Neural-network predictions (not simulated directly)

When AlMo4Se8 (F-43m) is calculated with ML-r2SCAN (remark: without LO-TO splitting), the highest zone-center phonon frequency is 381 cm-1.

We ran ML-r2SCAN on rhombohedral Ga9Sb7Se9 (R3) (remark: without LO-TO splitting) and found that its highest zone-center phonon frequency is 274 cm-1.